Surrogate-model predictions for possibly hypothetical materials (not simulated directly).

ML-r2SCAN+rVV10 gives Al3Sc(111) on Si-ended RuSi(111) (caesium chloride structure) (remark: this method failed a lab check) an interfacial work of separation of 2.73 J m⁻².